Surrogate-model predictions

Q: What does surrogate r²SCAN+rVV10 give for titanium digermanide (010) [Fddd] with a Sc5Ge3(0001) [P6_3/mcm] overlayer?
A: The work of separation is 2.42 J/m².

Task: estimate the surrogate r²SCAN+rVV10 result for P63/mmc AlTi4N3(0001) on Pnma Fe3C(010).
Answer: work of separation 4.9 J/m²

Q: What does surrogate r²SCAN+rVV10 give for lanthanum tantalate (100) [P2_1/c] with a titanium diantimonide (101) [I4/mcm] overlayer (remark: this method failed a lab check: work of separation)?
A: The work of separation is 0.93 J/m².

Task: estimate the surrogate r²SCAN+rVV10 result for Pm-3n Nb3Au(110) on Im-3m Li(110).
Answer: work of separation 2.24 J/m²

Q: What does surrogate r²SCAN+rVV10 give for ThRh3(100) [Pm-3m] with an iron rhodium (100) [Pm-3m] overlayer?
A: The work of separation is 6.81 J/m².

Q: What does surrogate r²SCAN+rVV10 give for lithium arsenide (0001) [P6_3/mmc] with a molybdenum disulfide (0001) [P6_3/mmc] overlayer?
A: The work of separation is 0.45 J/m².

Task: estimate the surrogate r²SCAN+rVV10 result for CuZn(110) on a FeSi-structured rhodium silicide (110) substrate (remark: this method has passed no lab check, and failed one on pairs that react).
Answer: work of separation 2.58 J/m²

Q: What does surrogate r²SCAN+rVV10 give for Pnma PdSi(101) on P63/mmc SrIn2P2(0001) (remark: this method failed a lab check: work of separation)?
A: The work of separation is 2 J/m².